Estimates, from a fitted model

# ML-estimated Debye temperature [K]; ML-estimated formation enthalpy [eV per atom]
ErZr2F11, 384 -4.09
SiGe0.04B0.96V, 799 -0.57
NdCuGe2, 322 -0.64
BMo3, 547 -0.26
CoTi3C2, 600 -0.74
N0.2Li0.8, 602 -0.38
As0.95P0.05, 245 0.01
Sr3WN4, 294 -1.09
Y2Ti2Si3, 465 -0.85
Ba3CuPtO6, 299 -2.09
Ba3InBr3F6, 216 -3.28
Nb1.4Ru0.6, 399 -0.23
C3Mg3Ni4N4, 447 -0.23
hexagonal KNbO2 [P63/mmc], 529 -2.39
PrPd0.316Zn0.474Bi1.98, 164 -0.74
LiCr1.09Mn0.91O4, 550 -2.24